Estimates, from a fitted model

For each compound: ML-estimated bulk modulus B [GPa]; ML-estimated highest phonon frequency [cm⁻¹]; ML-estimated volume per atom [Å³]
Ca0.97Si0.3588Ti0.1612C1.5S5 = 25.3 1199 22
HfTi0.92Sn0.08O4 = 179 813 11.2
CeTlSe2 = 39.1 165 31
Tb0.4Er0.6ScGe = 77 253 22
SrTe2O7 = 95 793 13.6
BeAl2SO7 = 107 1333 11.0
Si0.44Ge0.56 = 84 451 21
Gd4MgGa12Ni3Ru = 95 293 17.5
MgFe = 72 315 16.1
YbZnPt4 = 183 248 16.6
HgRuO3 (Pnma, orthorhombic) = 192 623 11.8
BaHf2Al2O8 = 118 921 14.1
HfCu3 = 135 213 14.1
Co8YP8 = 181 456 12.4
AsMnNi = 99 276 13.8
FeSb (iron monoantimonide) = 84 255 17.7
CoAlCe = 71 334 18.8
Sr(SLi)2·Li2S (Pmc21) = 44.8 407 18.3
Mn2Ta2Zn2O9 = 153 799 11.6
Ir0.97Cd0.03O2 = 294 767 10.7
TmSbO4 = 166 781 12.4
ZrMnCl6 = 13.0 358 26
ZrC0.9408In0.0392 = 213 544 13.4
MnPbO2 = 65 504 15.6
CaTb2CoO5 = 142 713 12.7
Rb3BiS3 = 16.1 289 34
Cu0.51Zn0.49O = 127 597 10.8
Sn2GeS4 = 21.6 398 25
Y0.98Ru0.02B5.7 = 170 1294 9.8
TlLiSiO3 (Iba2, orthorhombic) = 46.9 989 14.1
Cs3NaCeCl7 = 18.8 255 34
Zn0.74Fe0.18Gd0.0032Eu0.0768Al2O4 = 210 821 9.6